* RuAl(110) on a Fe2P-type Pd₂Si(0001) substrate: ML-r²SCAN+rVV10 (remark: this method failed a lab check) work of separation 3.3 J/m2
* Ag31Sn3Te13 in C2/m: ML-r²SCAN+rVV10 bulk modulus K 47 GPa
* Ba₂Sr₄Mg₃Zn₂Pt₂ in P3̄m1, #164: ML-r²SCAN, quasi-harmonic to first order mean linear thermal expansion coefficient at 300 K from r2SCAN 18 ppm/K
* mercury sulfide (HgS) in P3₂21, #154, Ca_Hg defect: an ML model of the study of a defect (r²SCAN+rVV10, against HSE06's band edges, with one trapped carrier's self-interaction removed) (remark: further charges may be stable) formation energy of the defect with the Fermi level at mid-gap, under growth conditions that favour it 0.7 eV
* Zr₅CN₄ in I4/m, #87, neutral Va_N defect, μ_N at the N-rich limit: ML-DFT (r2SCAN) energy of formation 3.6 eV
* Al(111) on a fluorite-type NiSi₂(110) substrate: ML-r²SCAN+rVV10 (remark: this method failed a lab check) work of separation 2.0 J/m2
* VGeSe₃ in P1̄, #2: ML-r²SCAN+rVV10 hole eff. mass 4 m0
* CoSn on an a-HfO₂ substrate, with 4.5 interfacial O atoms per nm²: ML-DFT (r2SCAN) (remark: a learned potential made the glass; this method failed a lab check) effective gate work function φm,eff 4.8 eV
* tantalum nickel antimonide (Ta₃Ni₅Sb₅) in C2, #5: ML-r²SCAN+rVV10 (remark: without LO-TO splitting) highest Γ-point phonon frequency 269 cm^-1
* Sc5Ta2C4N3 in R-3m, (11-20) surface: ML-r²SCAN+rVV10 surface energy per unit area 2.7 J/m2
* Ga₀.₂₅Al₀.₇₅As/Ga₀.₆₂₅Al₀.₃₇₅As heterojunction on a (110) AlP substrate: ML-HSE06 + SOC (remark: this method failed a lab check) conduction band offset Ec(second layer) − Ec(first layer) 0.2 eV
* Sr3Ru2O7 in Ccce, Ru and Sr on each other's sites, charge: 0: ML-DFT (r2SCAN) E_f (close antisite pair) 4.9 eV